Machine-learning estimates, not calculations

crystal, symmetry, system, functional, migration barrier [eV]
monoclinic HfO2, -, "migration of the iodine interstitial, q = -1", surrogate DFT (r2SCAN), 1.69
θ-Al2O3, -, "migration of the tungsten interstitial, q = +6", ML-estimated hybrid DFT (HSE06), 2.61
wurtzite BeO, -, "migration of the sulfur interstitial, q = +2", ML-estimated DFT (r2SCAN), 2.24
CdTe, -, "migration of the cobalt interstitial, q = +1", ML-DFT (r2SCAN), 0.5
orthorhombic Si2N2O, -, "migration of the manganese interstitial, q = +3", ML-predicted DFT (r2SCAN), 0.62
hexagonal La2O3, -, "migration of the carbon interstitial, q = 0", ML-predicted DFT (r2SCAN), 1.55
fluorite-type CaF2, -, "diffusion of fluorine-site selenium via fluorine vacancies, q = 0", estimated hybrid DFT (HSE06), 2.09
3C-SiC, -, "migration of the nitrogen interstitial, q = +2", ML-predicted DFT (r2SCAN), 2.49
bixbyite Y2O3, -, "migration of the phosphorus interstitial, q = -1", estimated DFT (r2SCAN), 1.4
HfSiO4, I41/amd, "C migration by the interstitial mechanism, zircon-type, charge +2", ML-hybrid DFT (HSE06), 1.72
β-Ga2O3, -, "migration of the palladium interstitial, q = 0", ML-hybrid DFT (HSE06), 0.33
tetragonal ZrO2, -, "migration of the zinc interstitial, q = 0", ML-predicted DFT (r2SCAN), 1.31
diamond-cubic C, -, "migration of the chromium interstitial, q = 0", ML-estimated DFT (r2SCAN), 2.64
Si, -, "migration of the gold interstitial, q = -1", ML-predicted DFT (r2SCAN), 0.59
WC-type TaN, -, diffusion of nitrogen-site manganese via nitrogen vacancies, estimated DFT (r2SCAN), 4.87
AlAs, -, "migration of the tantalum interstitial, q = +1", ML-DFT (r2SCAN), 1.74
YOF, R-3m, "Ta migration by the interstitial mechanism, rhombohedral, charge +1", ML-DFT (r2SCAN), 1.68
GaAs, -, "migration of the oxygen interstitial, q = -2", ML-DFT (r2SCAN), 1.83
zincblende ZnS, -, "migration of the tin interstitial, q = +2", estimated DFT (r2SCAN), 1.02
orthorhombic YF3, -, "migration of the palladium interstitial, q = +2", ML-DFT (r2SCAN), 1.82
ZnO, -, "migration of the titanium interstitial, q = +2", ML-predicted hybrid DFT (HSE06), 1.17
β-Si3N4, -, "migration of the chromium interstitial, q = 0", ML-DFT (r2SCAN), 0.43
LiTaO3, R3c, "vanadium migration by the interstitial mechanism, rhombohedral, charge +5", ML-DFT (r2SCAN), 2.77
ZnSe, -, "migration of the palladium interstitial, q = +2", surrogate DFT (r2SCAN), 0.63
GaN, -, "migration of the sulfur interstitial, q = -2", ML-DFT (r2SCAN), 1.32
GaSb, -, "migration of the germanium interstitial, q = 0", surrogate DFT (r2SCAN), 0.66
bixbyite In2O3, -, "diffusion of indium-site tungsten via indium vacancies, q = 0", surrogate hybrid DFT (HSE06), 3.43
GaP, -, "migration of the nitrogen interstitial, q = 0", ML-estimated hybrid DFT (HSE06), 1.39
bixbyite Sc2O3, -, "migration of the rhenium interstitial, q = +3", ML-estimated DFT (r2SCAN), 2.36
tetragonal SrTiO3, -, "migration of the selenium interstitial, q = 0", ML-estimated DFT (r2SCAN), 1.26
cuprite Cu2O, -, "migration of the molybdenum interstitial, q = +3", ML-predicted DFT (r2SCAN), 0.9
fluorite-type CoSi2, -, diffusion of cobalt-site selenium via cobalt vacancies, surrogate DFT (r2SCAN), 3.2